Learned estimates of DFT results for possibly hypothetical materials (not simulated directly):

ML-r²SCAN with HSE06's shift run on glassy YHfOx (Y:Hf = 72:28) (remark: a learned potential made the glass; this method failed a lab check) finished: estimated Tauc band gap = 5.40 eV
ML-r²SCAN with HSE06's shift run on glassy TaZrGaOx (Ta:Zr:Ga = 52:26:22) (remark: a learned potential made the glass; this method failed a lab check) finished: estimated Tauc band gap = 4.84 eV
ML-r²SCAN with HSE06's shift run on glassy Ge–As–Te (46 at.% Ge, 33 at.% As and 21 at.% Te) (remark: a learned potential made the glass; this method failed a lab check) finished: estimated Tauc band gap = 0.37 eV
ML-r²SCAN with HSE06's shift run on glassy Si-B-Al-O-N (cation ratio Si:B:Al = 59:36:5, N/(N+O) = 0.18) (remark: a learned potential made the glass; this method failed a lab check) finished: estimated Tauc band gap = 5.90 eV
ML-r²SCAN with HSE06's shift run on glassy silicon aluminum niobium oxide (Al/(Si+Al+Nb) = 0.1, Nb/(Si+Al+Nb) = 0.03) (remark: a learned potential made the glass; this method failed a lab check) finished: estimated Tauc band gap = 5.31 eV
ML-r²SCAN with HSE06's shift run on glassy aluminum tantalum niobium oxide (Ta/(Al+Ta+Nb) = 0.07, Nb/(Al+Ta+Nb) = 0.06) (remark: a learned potential made the glass; this method failed a lab check) finished: estimated Tauc band gap = 4.64 eV
ML-r²SCAN with HSE06's shift run on amorphous Si55Al45 oxynitride with 90% N (remark: a learned potential made the glass; this method failed a lab check) finished: estimated Tauc band gap = 4.49 eV
ML-r²SCAN with HSE06's shift run on glassy BaNbSiOx (Ba:Nb:Si = 47:30:23) (remark: a learned potential made the glass; this method failed a lab check) finished: estimated Tauc band gap = 4.88 eV